Within ML-r2SCAN+rVV10, NiAl(110)/LaMg(100) (remark: this method failed a lab check) is found to have an interface separation energy of 2.23 J/m^2.